Cu15Te10PdSe (space group P-1) by ML-r2SCAN meta-GGA → plasma energy ħω_p 2.2 eV
a-B19Fe15Hf19Mg47 by ML-r2SCAN meta-GGA (remark: a learned potential made the glass) → ΔE_form 0.0 eV per atom
a-B7Co4Hf20Ni69 by ML-r2SCAN meta-GGA (remark: a learned potential made the glass) → ΔE_form -0.3 eV per atom
AcTeF (space group P63/mmc) by ML-r2SCAN meta-GGA → high-frequency dielectric constant 6.1